| formula | symmetry | theory | remark | top zone-centre optical mode [cm⁻¹] |
|---|---|---|---|---|
| Mn3Cd2Pd3O12 | P4322 | ML-r2SCAN+U | without LO-TO splitting | 664 |
| VBiSr<sub>2</sub>O<sub>6</sub> | Cmc2<sub>1</sub> | ML-r²SCAN | without LO-TO splitting | 868 |
| CrCl3 | R-3 | ML-r2SCAN+U+rVV10 | without LO-TO splitting | 371 |
| Ba<sub>7</sub>TiSc<sub>6</sub>O<sub>18</sub> | R-3 | ML-r²SCAN | without LO-TO splitting | 711 |
| K2Tl2PdPbCl12 | P-1 | ML-r2SCAN+rVV10 | without LO-TO splitting | 327 |
| V<sub>4</sub>Ag<sub>2</sub>SrO<sub>12</sub> | P1 | ML-r²SCAN | without LO-TO splitting | 962 |
| NbIn<sub>2</sub>O<sub>5</sub> | Pc | ML-r2SCAN+U | without LO-TO splitting | 793 |
| Cs<sub>2</sub>ZnFeC<sub>6</sub>N<sub>6</sub> | Fm-3m | ML-r²SCAN | without LO-TO splitting | 2236 |
| KVBr2 | Fddd | ML-r2SCAN+rVV10 | without LO-TO splitting | 244 |
| Ba4AlGaAg2S8 | P21/c | ML-r2SCAN+rVV10 | without LO-TO splitting | 462 |
| Hf<sub>9</sub>Si<sub>10</sub>Ge<sub>3</sub>Bi<sub>2</sub>O<sub>47</sub> | I4<sub>1</sub>/amd | ML-r²SCAN | without LO-TO splitting | 1062 |
| Tc<sub>8</sub>Sr<sub>7</sub>O<sub>24</sub> | Pm-3m | ML-r2SCAN+U | without LO-TO splitting | 773 |
| Bi<sub>2</sub>Ag<sub>3</sub>VMgSe<sub>8</sub> | Cc | ML-r2SCAN+rVV10 | without LO-TO splitting | 322 |
| Ca<sub>2</sub>Mg<sub>5</sub>Ge<sub>8</sub>O<sub>24</sub>H<sub>2</sub> | C2/m | ML-r²SCAN | without LO-TO splitting | 3194 |
| GdAsO<sub>4</sub> | I4<sub>1</sub>/amd | ML-HSE06 | without LO-TO splitting | 901 |
| GaScO3 | Cmce | ML-r²SCAN | without LO-TO splitting | 752 |